# A fitted model's guesses for known or invented materials (not simulated directly)

When the (001) surface of Li6BrCl5 [C2/m] is calculated with ML-r2SCAN, the E<sub>surf</sub> is 0.22 J m⁻². When an Y<sub>6</sub>SiAs<sub>2</sub>S<sub>3</sub>(100) slab [C2/m] is calculated with ML-r2SCAN, the E<sub>surf</sub> is 0.73 J m⁻².